Neural-network predictions for materials that may not exist:

[ML-r2SCAN meta-GGA] SiBPN4 [No. 146]: ionic permittivity = 2.78
[ML-r2SCAN and r2SCAN+rVV10] BaNa2CaBiSbO [No. 15]: ionic permittivity = 9.8